Surrogate-model predictions

Q: What does ML-predicted r2SCAN+rVV10 give for Im-3m Mo(100) on Fm-3m CaSe(100) (remark: this method failed a lab check: work of separation)?
A: The work of separation is 1.33 J/m².

Q: What does ML-predicted r2SCAN+rVV10 give for the rhombohedral Pt3Te4 (0001)/hexagonal PtSn (10-10) interface?
A: The work of separation is 0.74 J/m².

Q: What does ML-predicted r2SCAN+rVV10 give for the α-Al (110)/α-Ga (111) interface?
A: The work of separation is 1.53 J/m².

Q: What does ML-predicted r2SCAN+rVV10 give for the CuAu-type NbIr (110)/cubic FeRh (110) interface?
A: The work of separation is 4.72 J/m².

Task: estimate the ML-predicted r2SCAN+rVV10 result for Im-3m W(110) on I4/mcm Nb5Si3(101).
Answer: work of separation 4.63 J/m²

Q: What does ML-predicted r2SCAN+rVV10 give for the orthorhombic V3B4 (001)/rhombohedral SrNiF6 (11-20) interface (remark: this method failed a lab check: work of separation)?
A: The work of separation is 4.72 J/m².

Q: What does ML-predicted r2SCAN+rVV10 give for a film of Al (001) on V-terminated cubic perovskite-structured SrVO3 (001) (remark: this method has passed no lab check, and failed one on pairs that react)?
A: The work of separation is 1.59 J/m².

Q: What does ML-predicted r2SCAN+rVV10 give for P63/mmc Zr3Al3C5(0001) on Cmcm CsCuO(110) (remark: this method failed a lab check: work of separation)?
A: The work of separation is 0.57 J/m².

Task: estimate the ML-predicted r2SCAN+rVV10 result for the cubic GaN (100)/cubic KCl (100) interface.
Answer: work of separation 1.07 J/m²

Q: What does ML-predicted r2SCAN+rVV10 give for the tetragonal Pt2Si (112)/trigonal HfSe2 (0001) interface (remark: this method failed a lab check: work of separation)?
A: The work of separation is 0.55 J/m².

Task: estimate the ML-predicted r2SCAN+rVV10 result for P63/mcm Zr5Si3(0001) on P41212 TeO2(100) (remark: this method failed a lab check: work of separation).
Answer: work of separation 4.14 J/m²

Task: estimate the ML-predicted r2SCAN+rVV10 result for the hexagonal WC (10-11)/cubic YSb (100) interface.
Answer: work of separation 2.14 J/m²

Task: estimate the ML-predicted r2SCAN+rVV10 result for the hexagonal close-packed Os (0001)/rhombohedral TlSbTe2 (10-14) interface (remark: this method failed a lab check: work of separation).
Answer: work of separation 2.22 J/m²

Task: estimate the ML-predicted r2SCAN+rVV10 result for the hexagonal CrSb (10-10)/rhombohedral RbSmSe2 (10-11) interface (remark: this method failed a lab check: work of separation).
Answer: work of separation 0.47 J/m²

Task: estimate the ML-predicted r2SCAN+rVV10 result for the tetragonal PbClF (001)/cubic CuI (110) interface.
Answer: work of separation 0.28 J/m²

Q: What does ML-predicted r2SCAN+rVV10 give for the cubic Ir (100)/B2 TbZn (111) interface?
A: The work of separation is 4.82 J/m².

Task: estimate the ML-predicted r2SCAN+rVV10 result for P4/nmm AgLaOS(102) on P-3m1 BaMg2Bi2(0001).
Answer: work of separation 0.99 J/m²

Task: estimate the ML-predicted r2SCAN+rVV10 result for the tetragonal Pd4Se (001)/AlB2-type ThNi2 (10-10) interface.
Answer: work of separation 3.99 J/m²

Task: estimate the ML-predicted r2SCAN+rVV10 result for Pm-3m LaMg(100) on P-43m Cu3VSe4(100) (remark: this method failed a lab check: work of separation).
Answer: work of separation 2.17 J/m²

Task: estimate the ML-predicted r2SCAN+rVV10 result for I-42d AgInSe2(101) on Pnma La2TiO5(001).
Answer: work of separation 0.87 J/m²

Task: estimate the ML-predicted r2SCAN+rVV10 result for the cubic CsCl (110)/orthorhombic FeSe2 (101) interface.
Answer: work of separation 0.27 J/m²

Task: estimate the ML-predicted r2SCAN+rVV10 result for Pnma TiB(001) on Pm-3m NdCd(100).
Answer: work of separation 3.19 J/m²

Task: estimate the ML-predicted r2SCAN+rVV10 result for Pc Ag2ZnSiS4(010) on P63/mmc LiO(10-10).
Answer: work of separation 0.29 J/m²

Task: estimate the ML-predicted r2SCAN+rVV10 result for the α-Ti3SiC2 (0001)/4H SiC (0001)B interface (remark: this method failed a lab check: work of separation).
Answer: work of separation 6.28 J/m²

Q: What does ML-predicted r2SCAN+rVV10 give for the hexagonal Hf2S (0001)/orthorhombic LaYO3 (110) interface (remark: this method failed a lab check: work of separation)?
A: The work of separation is 2.09 J/m².

Q: What does ML-predicted r2SCAN+rVV10 give for the face-centered cubic Ni (111)/tetragonal Mo2N (100) interface?
A: The work of separation is 3.79 J/m².

Task: estimate the ML-predicted r2SCAN+rVV10 result for the orthorhombic SrZrO3 (001)/cubic TiCoSb (110) interface.
Answer: work of separation 2.18 J/m²

Task: estimate the ML-predicted r2SCAN+rVV10 result for Fm-3m Pt(100) on P6/mmm SrPd5(0001).
Answer: work of separation 3.93 J/m²

Q: What does ML-predicted r2SCAN+rVV10 give for the cubic Cs2SnCl6 (111)/rhombohedral Sb2Te2Se (0001) interface?
A: The work of separation is 0.23 J/m².

Task: estimate the ML-predicted r2SCAN+rVV10 result for a film of Pb (111) on fluorite-structured ThO2 (111) (remark: this method failed a lab check: a work of adhesion's change between two substrates).
Answer: work of separation 0.4 J/m²

Q: What does ML-predicted r2SCAN+rVV10 give for the cubic BAs (111)A/cubic C (111) interface?
A: The work of separation is 5.11 J/m².

Q: What does ML-predicted r2SCAN+rVV10 give for the trigonal Ti6O (10-10)/cubic Li2S (111) interface (remark: this method failed a lab check: work of separation)?
A: The work of separation is 1.39 J/m².